Subject: NaN8 ML-estimated Debye temperature θ_D
Hi, the value is 330 K.
Subject: CrYAs2 ML-estimated Debye temperature θ_D
Hi, the value is 292 K.
Subject: Co2NdB2C ML-estimated Debye temperature θ_D
Hi, the value is 684 K.
Subject: V2BaAs2 ML-estimated Debye temperature θ_D
Hi, the value is 183 K.
Subject: LaNiY ML-estimated Debye temperature θ_D
Hi, the value is 160 K.
Subject: Cu2P2Lu ML-estimated Debye temperature θ_D
Hi, the value is 302 K.
Subject: Ba0.85Ir4P0.36As11.64 ML-estimated Debye temperature θ_D
Hi, the value is 292 K.